{"formula": "MgZr5P6", "sg": "C2/m", "case": "(001) surface", "xc": "ML-r²SCAN", "specific surface energy [J m⁻²]": 1.17}
{"formula": "ZnInAlSe4 (zinc indium aluminum selenide)", "sg": "I-4", "case": "(110)-oriented surface", "xc": "ML-r2SCAN+rVV10", "valence band maximum below the vacuum level [eV]": 6.00}